# Surrogate-model predictions (not calculations)

Calculations on the lanthanum scandate/K0.5Na0.5Ta0.75Nb0.25O3 interface on a (001) La0.5Y0.5ScO3 substrate with an ML model of a dielectric-dependent hybrid+SOC (remark: this method failed a lab check) yield a valence band offset ΔEv (positive if lower in K0.5Na0.5Ta0.75Nb0.25O3) of -0.04 eV.
With ML-r2SCAN, we obtain for the yttrium cobalt copper germanide Y2CoCuGe4 (No. 38) a predicted band-gap energy of 0.00 eV.
Calculations on VW4C5 (P63/mmc) with ML-r2SCAN yield a plasma frequency of 3.50 eV.
With ML-r2SCAN+rVV10 with HSE06 band edges, we obtain for Cd(0001) on LaAlO3(11−20) (rhombohedral perovskite structure) a φBn of 1.25 eV.
With ML-r2SCAN+rVV10, we obtain for a-Sb–Te–Se (3 at.% Sb, 68 at.% Te and 29 at.% Se) (remark: a learned potential made the glass) a mass density ρm of 5.45 g cm⁻³.
With an ML model of the study of adsorption in HSE06+D4 (starting from r2SCAN's structures), we obtain for the (0001) surface of GaIr (R-3m) a HSE06+D4 adsorption energy of fluorine of -0.27 eV.
With ML-r2SCANh, we obtain for BiAsSe3 (C2/m) a high-frequency dielectric constant of 15.0.
With ML-r2SCAN, we obtain for ScNi31 intermetallic (No. 139) a formation energy per atom of -0.01 eV/atom.
Calculations on Ba4Mn2AlInN6 (No. 8) with ML-r2SCAN yield a predicted band-gap energy of 0.51 eV.
Calculations on thallium (0001) on vanadium nitride (001) (rock salt structure) with ML-r2SCAN+rVV10 (remark: this method failed a lab check) yield a work of separation W_sep of 0.89 J m-2.
With ML-r2SCAN+D3, we obtain for a-Sb–Te–Se (33 at.% Sb, 61 at.% Te and 6 at.% Se) (remark: a learned potential made the glass) a predicted electronic gap not counting tail states of 0.93 eV.
With ML-r2SCAN, we obtain for BaMg2BrF5 (P1) (at 300 K) a monoisotopic lattice thermal conductivity of 1.32 W/(m K).
Calculations on the (101) surface of SiN2 (P42/mmc) with ML-r2SCAN yield a surface formation energy of 2.61 J m-2.
With ML-r2SCAN, we obtain for Sr2Ge3O8 (No. 186) an εs of 11.2.
Calculations on the InGaAs (In fraction 0.75)/AlAsSb (Sb fraction 0.9375) interface on a (001) GaSb substrate with ML-HSE06+SOC (remark: this method failed a lab check) yield a conduction band offset ΔEc (positive if lower in In0.75Ga0.25As) of 1.39 eV.
Calculations on MnAlV4Ga3Se14 (No. 15) with ML-r2SCAN yield a formation energy per atom of -0.85 eV/atom.